Rough figures, taken from calculations and perturbed at random

approximate HSE06 predicts that the nearest-neighbour pair of substitutional Nb on the Hf site and F occupying one O site in monoclinic HfO2 (P21/c) has a charge-neutral pair binding energy of 1.47 eV.

approximate HSE06 predicts that a Si atom occupying a Ga site beside Li replacing a Ga atom in wurtzite GaN has a Fermi-level-dependent binding energy at the conduction band's bottom of 0.81 eV.

approximate HSE06 predicts that the 1NN complex of an interstitial O atom with substitutional O on the C site in 4H-SiC has a E_B (neutral) of 4.7 eV.

approximate HSE06 gives a nearest-neighbor pair of a vacant Zr site and Nb in place of one Zr atom in baddeleyite (ZrO2) (remark: v_Zr can rearrange into a lower defect) a binding energy associated with Nb_Zr(+1) + v_Zr(-4) → Nb_Zr–v_Zr(-3) of 0.81 eV.